ML estimates (not simulated directly).

[ML-r²SCAN+rVV10] NbGeSeHf2 (C2/m, No. 12): characteristic Debye temperature Θ = 315 K
[ML-r2SCAN] Ag2CdO2 (C2/c, No. 15), at 300 K: phonon frequency at which cumulative κ_lat reaches 90% of the total = 175 1/cm